Neural-network predictions.

When a neutral F vacancy in Co2FSi3 (P-3m1) (F-rich) is calculated with ML-DFT (r2SCAN), the formation energy is 2.71 eV.
We ran ML-DFT (r2SCAN) on a neutral Se vacancy in La2Sb2TeSe5 (P-3m1) (Se-rich) and found that its formation energy is 2.14 eV.